Estimates, from a fitted model

Columns: ML-estimated thermal conductivity [W/(m K)]; ML-estimated rigidity modulus [GPa]; ML-estimated mean atomic volume [Å³]; ML-estimated highest phonon frequency [cm⁻¹]; ML-estimated formation enthalpy per atom [eV/atom]
Ba2ZnSbP is 1.0 20.5 32.7 290 -0.99
Dy4ErAgSeO7 is 1.8 59 15.17 640 -3.34
Tl0.94Mo0.9Nd2.1Se3 is 1.2 27.3 25.9 230 -1.39
V2S1.5O1.5 (P21/m) is 4.5 60 13.25 590 -1.84
K2NaAs7 is 0.9 9.5 29.0 300 -0.36
CsZn2P2O7 is 1.6 19.4 15.71 1200 -2.41
Cu0.55Ag0.4In0.8Ga0.2Te2 is 1.4 17.9 30.4 200 -0.31
Lu2Al (P6_3/mmc) is 11 35.4 24.4 260 -0.38
NiNb2O4 is 3.0 70 11.32 700 -2.32
Pb0.71Ba0.29O1.968 is 2.4 32.8 15.89 620 -1.38
MoCl6 is 1.5 6.8 25.9 460 -0.88
AuErO4 is 4.6 50.0 12.87 760 -1.68
CaSbNO2 is 3.2 31.3 15.56 970 -1.70
NaH2ClO is 1.8 11.9 13.69 2500 -1.46
BaIn2GeS6 is 0.8 19.1 24.9 410 -1.08
RbGd2Ag3O5 is 1.9 26.9 17.77 610 -2.01
ZrTe3Al (R-3) is 1.9 19.7 29.7 360 -0.86
Li2BiLuCl8 is 0.63 10.0 24.8 330 -1.82
Sr5O4Se is 4.2 43.0 20.0 340 -2.92
AlCoN2 is 41 101 10.19 800 -0.73
Co0.969Ta0.2Nb2.8S6 is 3.4 61 17.07 420 -1.17
Sc0.96Yb0.04BO3 is 18 78 10.18 1300 -3.37
Li3Al3IrSe8 is 1.7 20.5 21.8 420 -1.06
K3AuS3 (P4_2/mnm) is 0.9 8.6 29.2 420 -1.01
Hf5S0.0318Ga0.4982Sn3 (P63/mcm) is 7.2 65 21.2 250 -0.57
Gd2.96Pb0.04Fe5O12 (Ia-3d) is 4.7 70 12.10 730 -2.53
Cs3SF is 0.49 8.8 34.9 220 -1.86
Ba7In2S6F8 is 1.3 27.5 22.4 380 -2.97
GaNaS2 is 3.5 14.7 22.3 390 -1.18
CsZn4In5S12 is 1.6 21.0 23.7 390 -0.90
BeFe1.97Mo0.03O4 is 9 79 9.65 840 -2.08
ordered Si0.5Ge0.5O2 is 8 36.3 12.83 1100 -2.56